Surrogate-model predictions

1. hcp lutetium(0001)/tetragonal SrNb₄O₆(001) junction: surrogate r²SCAN+rVV10 work of separation 2.34 J/m²
2. tetragonal Nb₄O₅(201)/orthorhombic ruthenium diantimonide (010) junction: surrogate r²SCAN+rVV10 (remark: this method failed a lab check: work of separation) work of separation 1.69 J/m²
3. P42/m La2Pd2O5(110) on R-3c PrAlO3(0001): surrogate r²SCAN+rVV10 work of separation 1.8 J/m²
4. hexagonal thallium indium disulfide (10-10)/orthorhombic potassium triselenide (010) junction: surrogate r²SCAN+rVV10 work of separation 0.56 J/m²
5. tetragonal niobium arsenide (103)/cementite-type Cr₃C(011) junction: surrogate r²SCAN+rVV10 work of separation 3.54 J/m²
6. gold(001) on top of osmium diboride (210): surrogate r²SCAN+rVV10 (remark: this method has passed no lab check, and failed one on pairs that react) work of separation 2.52 J/m²
7. F-43m TaRuSb(110) on Fm-3m NaBr(110): surrogate r²SCAN+rVV10 work of separation 0.84 J/m²
8. Al(111) on KTaO3(110) (cubic perovskite structure): surrogate r²SCAN+rVV10 (remark: this method failed a lab check: a work of adhesion's change between two substrates) work of separation 1.06 J/m²
9. Pbam Ru5Si3(100) on Fm-3m Pt(110): surrogate r²SCAN+rVV10 work of separation 4.78 J/m²
10. cubic tantalum carbide (100)/tetragonal Ba₃In₂O₆(001) junction: surrogate r²SCAN+rVV10 (remark: this method failed a lab check: work of separation) work of separation 1.12 J/m²
11. Pm-3m YAg(110) on Pm-3m TaIr3(100): surrogate r²SCAN+rVV10 work of separation 4.15 J/m²
12. beryllium(0001) on top of TiAl-terminated Ti₃AlC(001): surrogate r²SCAN+rVV10 (remark: this method has passed no lab check, and failed one on pairs that react) work of separation 2.84 J/m²